Rough figures, taken from calculations and perturbed at random

baddeleyite-type hafnium(IV) oxide, V_O-Zr_Hf
functional: approximate hybrid DFT (HSE06)
association energy (positive means attraction) for Zr_Hf× + V_O• ⇌ (Zr_Hf-V_O)•: 0.26 eV

monoclinic ordered Hf₀.₅Zr₀.₅O₂ [Pc], Ti_Hf-Sr_Hf, ordered alloy structure
functional: approximate hybrid DFT (HSE06)
remark: the host may rearrange around Sr_Hf–Ti_Hf(+1); a lower state of Sr_Hf–Ti_Hf(+1) may be missing; the host may rearrange around Sr_Hf(+2); the host may rearrange around Ti_Hf(+2)
association energy (positive means attraction) for Fermi level at the host's own trapped hole's level: 0.1 eV

alpha-aluminum(III) oxide, V_Al-Hf_Al
functional: approximate hybrid DFT (HSE06)
remark: v_Al can rearrange into a lower defect
association energy (positive means attraction) for Hf_Al× + V_Al′′′ ⇌ (Hf_Al-V_Al)′′′: 0.53 eV

wurtzite gallium mononitride [P6₃mc], Hᵢ-Ca_Ga
functional: approximate hybrid DFT (HSE06)
association energy (positive means attraction) for Ca_Ga× + Hᵢ• ⇌ (Ca_Ga-Hᵢ)•: 1.16 eV

α-quartz silicon(IV) oxide [P3₂21], S_O-F_O
functional: approximate hybrid DFT (HSE06)
remark: the host may rearrange around F_O–S_O(+2); S_O(+2) may not be converged; the host may rearrange around S_O(+2)
association energy (positive means attraction) for Fermi level at the valence band maximum: -1.12 eV

4H-carborundum, V_Si-Mg_Si
functional: approximate hybrid DFT (HSE06)
remark: Mg_Si–v_Si(-1) can rearrange into a lower defect; the host may rearrange around Mg_Si–v_Si(-1); Mg_Si–v_Si can rearrange into a lower defect; v_Si can rearrange into a lower defect
association energy (positive means attraction) for Mg_Si′ + V_Si× ⇌ (Mg_Si-V_Si)′: 0.43 eV